{"compound": "Si2CO6", "space_group": "Cmmm, #65", "system": "boron substituting for carbon", "method": "ML-DD-RSH-CAM", "remark": "further charges may be stable", "transition level above valence band (0/-1) [eV]": 4.25}
{"compound": "Nd2W3O12", "space_group": "P-421m", "method": "ML-r²SCAN0", "static dielectric constant": 6.6}